These calculated values have been blurred a little, so none is exact.

Question: For interstitial Zr (Zrᵢ) diffusion in cuprite red copper oxide (Pn3̄m, q = +2) (remark: r2SCAN's barrier changed by -0.39 eV from the smaller supercell to the larger, so it may not be converged in the cell's size; In r2SCAN another form that isn't compact lies up to 0.2 eV below the one that the barrier counts from; The lowest form's or the saddle's largest moves, in the smaller cell and then in HSE06, add up to over 0.8 Å, so HSE06's value is less sure; At the highest saddle the closed shell isn't the lowest electronic state), what is the E_mig for 3D diffusion in approximate r2SCAN meta-GGA? Answer: about 0.8 eV.
[approximate HSE06 hybrid DFT] The migration barrier height along [0 0 1] for interstitial W (Wᵢ) diffusion in zircon-type hafnium(IV) silicate (I4₁/amd, q = +2, unpaired electrons: 2) is about 0.81 eV.
The short answer is that the approximate r2SCAN meta-GGA E_mig for 3D diffusion for interstitial Be (Beᵢ) diffusion in gallium monophosphide (GaP) (q = +2) is about 0.59 eV.
For reference, the approximate r2SCAN meta-GGA energy barrier for migration within the (0 0 1) plane for interstitial Ni (Niᵢ) diffusion in ordered zinc-blende InGaAs₂ (P4̄m2, q = +1, unpaired electrons: 1) (remark: The search reached its limit of time before it had tried every likely hop, so a lower path is likelier than usual) is about 0.26 eV.
Turning to Co migration by the interstitial mechanism in Y3Al5O12 (Ia-3d, garnet, charge +3, unpaired electrons: 4), the approximate HSE06 hybrid DFT E_mig for 3D diffusion amounts to about 1.05 eV.
The approximate r2SCAN meta-GGA data give the E_mig for 3D diffusion for interstitial Mg (Mgᵢ) diffusion in gallium monoarsenide (GaAs) (q = +2) as 0.59 eV.
For the energy barrier for migration within the (0 0 1) plane of Ge migration by the interstitial mechanism in WSe2 (P63/mmc, bulk 2H, charge 0, unpaired electrons: 2) (remark: r2SCAN's barrier changed by -0.14 eV from the smaller supercell to the larger, so it may not be converged in the cell's size; If the spin changes on the way, to 0 unpaired electrons, the barrier in r2SCAN could be as low as 0.63 eV; If the spin changes on the way, to 0 unpaired electrons, the barrier in HSE06 could be as low as 0.56 eV), approximate HSE06 hybrid DFT yields 0.99 eV.
The energy barrier for migration within the (0 0 1) plane that approximate HSE06 hybrid DFT assigns to interstitial Ru (Ruᵢ) diffusion in hexagonal lanthanum sesquioxide (P3̄m1, q = +1, unpaired electrons: 1) is about 1.49 eV.
Method: approximate r2SCAN meta-GGA; property: energy barrier for migration within the (0 0 1) plane; structure: P migration by the interstitial mechanism in BN (P63/mmc, hexagonal, charge +1, unpaired electrons: 2); value: 0.39 eV.
